AlCeH2Cl4 (Cmc2_1) / ML-r2SCAN+rVV10 shifted to the HSE06 gap / static index of refraction (electronic only): 1.69
BaMnPO4NF (P2_1/c) / ML-r2SCAN+U shifted to the HSE06 gap / static index of refraction (electronic only): 1.78
Cr3SeSBr3Cl3 (C2/m) / ML-r2SCAN+rVV10 shifted to the HSE06 gap / static index of refraction (electronic only): 2.41
Na6O9Te2 (Fm-3m) / ML-r2SCAN shifted to the HSE06 gap / static index of refraction (electronic only): 1.67